# Properties predicted by machine learning for real and hypothetical materials (not first-principles results)

Calculations on Al-site Mn (Mn(Al)) in rhombohedral AlGaO3 (R32) with ML-r²SCAN with HSE06 band edges (remark: further charges may be stable) yield a transition level above valence band (+1/0) of 2.94 eV.